Estimates, from a fitted model

For each compound: ML-estimated energy of formation [eV per atom]; ML-estimated polycrystalline bulk modulus [GPa]; ML-estimated mean atomic volume [Å³ per atom]; ML-estimated nanoindentation hardness [GPa]
Zn0.98Sb0.02O is -1.80 140 12.09 4.65
BaCdCl4 is -2.13 28.6 28.3 0.50
Ca2Eu2Ge4MoO15 is -2.60 98 13.82 6.4
Cs2Ba2Sc4WO12 is -3.23 99 15.43 6.9
Ru6Al5Si is -0.69 224 13.17 6.4
Cl2ScF6 is -2.21 12.2 17.09 1.51
Cs2NaI3 is -1.69 12.5 45.2 0.235
Tl(LiTe)2 is -0.74 21.6 26.9 0.85
Li4CeO4 is -2.65 84 10.82 5.1
Zr2C is -0.82 138 16.96 7.8
Gd3Fe5S12 is -1.22 63 19.56 2.53
MnHfO3 is -3.11 170 11.98 6.9
Gd3Re7 is -0.14 183 18.59 6.6
WRh2Se6 is -0.50 68 19.52 3.97
I4/mmm CeN2 is -1.32 173 13.04 11.9
ZrNiSi is -0.94 170 14.94 9.5
SrAlSiO4F is -3.55 121 11.49 7.9
Na3BH6 is -0.30 18.8 11.60 1.63
P13C2 is 0.14 20.2 20.2 4.54
LuCs2TlCl6 is -2.18 19.6 34.2 0.71
I41/acd Be3P2 is -0.49 101 12.79 10.0
Nb5Hg3 is 0.03 150 18.48 2.83
Sr4HF7 is -3.81 65 15.86 1.92
MgH8F2O4 is -1.59 32.6 8.15 1.18